Output of a DFT surrogate for possibly hypothetical materials.

1. aluminum titanium oxide Al2Ti2O7 [C2/c], (110) surface plane: ML-r2SCAN filled surface states above valence top 0.308 eV
2. LaCrSeO6(10-10) [P-31c]: ML-r2SCAN+U filled surface states above valence top 0.61 eV
3. YWN3 [P21/m], (10-1) surface: ML-r2SCAN filled surface states above valence top 0.174 eV
4. K2BaFe(CN)6 [P21/c], (001) surface: ML-r2SCAN filled surface states above valence top 0.283 eV
5. indium tin sulfide In4SnS4 [Pa-3], (110) surface plane: ML-r2SCAN filled surface states above valence top 0.355 eV
6. cesium sodium cobalt oxide CsNa7Co2O6 [C2/m], (021) surface plane: ML-r2SCAN+U filled surface states above valence top 0.187 eV
7. gadolinium zinc oxide Gd2Zn2O5 [Pnma], (031) surface plane: ML-r2SCAN filled surface states above valence top 0.177 eV
8. CuRhSiS4 [Imma], (110) surface: ML-r2SCAN filled surface states above valence top 0.248 eV
9. gold selenide Au2Se [Fd-3m], (111) surface plane: ML-r2SCAN filled surface states above valence top 0.354 eV
10. potassium thallium bromide K3Tl2Br9 [P63/mmc], (10-10) surface plane: ML-r2SCAN+rVV10 filled surface states above valence top 0.159 eV
11. La2SiO4(CO3) [P-1], (010) surface plane: ML-r2SCAN filled surface states above valence top 0.365 eV
12. BiGa(BO3)2 [C2], (10-1) surface: ML-r2SCAN filled surface states above valence top 0.58 eV
13. Ba3Zr2B6O16(001) [P-1]: ML-r2SCAN filled surface states above valence top 0.64 eV
14. BaB2Si2O7H2(10-3) [P-1]: ML-r2SCAN filled surface states above valence top 0.72 eV
15. TlLiF2 [C2/c], (100) surface: ML-r2SCAN filled surface states above valence top 0.142 eV
16. tin molybdenum fluoride SnMoF6 [R-3], (01-12) surface plane: ML-r2SCAN+U filled surface states above valence top 0.205 eV
17. zinc aluminum telluride ZnAl4Te7 [P31m], (11-21) surface plane: ML-r2SCAN filled surface states above valence top 0.198 eV
18. magnesium hafnium oxide MgHfO3 [R-3], (01-12) surface plane: ML-r2SCAN filled surface states above valence top 0.454 eV
19. barium gallium zinc oxide BaGa2ZnO5 [I4/mcm], (101) surface plane: ML-r2SCAN filled surface states above valence top 0.253 eV
20. barium yttrium nickel oxide BaYNiO4 [P21/m], (10-1) surface plane: ML-r2SCAN+U filled surface states above valence top 0.202 eV
21. strontium niobium oxide Sr4Nb2O9 [P21/c], (100) surface plane: ML-r2SCAN filled surface states above valence top 0.407 eV
22. K3AgP2O7 [C2221], (110) surface: ML-r2SCAN filled surface states above valence top 0.248 eV
23. Mg2Ge3O8 [P63mc], (10-10) surface: ML-r2SCAN filled surface states above valence top 0.91 eV
24. neodymium aluminum oxide Nd3AlO6 [Cmc21], (010) surface plane: ML-r2SCAN filled surface states above valence top 0.58 eV